Estimated by a model fitted to DFT

[ML-r2SCAN+rVV10] R-3c NaNO3(0001) on I-42d SiO2(101): work of separation per unit area = 1.64 J/m²
[ML-r2SCAN+rVV10] film of Co (0001) on Si-terminated W5Si3 (110) (remark: this method has passed no lab check, and failed one on pairs that react): interface separation energy = 4.2 J/m²
[ML-r2SCAN+rVV10] zircon-type YVO4 (100) grown on tetragonal RbN3 (100): work of separation per unit area = 0.92 J/m²
[ML-r2SCAN+rVV10] P63/mmc Cr2AlC(0001) on Pnnm CuSe2(010): work of separation per unit area = 2.93 J/m²